Source of all values: a machine-learned model estimating the named method's output, not calculations or measurements. Some random noise has been added.

In this work, the segregation energy (negative when the best interface site is more stable than a site inside the semiconductor) for one Ru atom in an interstitial position at the interface of W on Si(111) (remark: an idealized interface) at the ML-predicted r2SCAN level is -2.26 eV.
Estimated segregation energy (negative when the best interface site is more stable than a site inside the semiconductor) for interstitial F at the Mo/SiGe(001) interface (remark: an idealized interface) (ML-predicted r2SCAN): about -1.03 eV.
If ML-predicted r2SCAN is used for a single Sc interstitial located at the Ge(110)/V3Ge boundary (remark: an idealized interface), the resulting solute segregation energy (energy with the dopant at its preferred interface site less that with it in the semiconductor) is about -2.5 eV.
For interstitial Zr placed at the HfH2-on-Si(111) interface (remark: an idealized interface), we find the ML-predicted r2SCAN energy of segregation (dopant at the optimal interface site minus dopant in the semiconductor) to be -2.6 eV.
The energy of segregation (dopant at the optimal interface site minus dopant in the semiconductor) that ML-predicted r2SCAN assigns to an extra Sc atom between lattice sites at the plane of contact between amorphous ErLaO3 and Si(001) (remark: an idealized interface; a learned potential made the glass) is -5.9 eV.
For Sc at an interstitial site at the plane of contact between V3Ge (relaxed from COD 1538974) and Ge(110) (remark: an idealized interface), the segregation energy (best interface site versus semiconductor bulk, negative values favour pile-up) expected from ML-predicted r2SCAN is about -2.2 eV.
At the ML-predicted r2SCAN level, the best-site segregation energy (interface minus semiconductor interior) for substitutional P located at the Si(001)/BaGe (relaxed from COD 2311050) boundary (remark: an idealized interface) is -1.2 eV.
The ML-predicted r2SCAN result for the dopant segregation energy (best interface site relative to the semiconductor interior, negative if the interface is preferred) of one B atom in an interstitial position located at the Si(001)/TaC boundary (remark: an idealized interface) is about -3.2 eV.
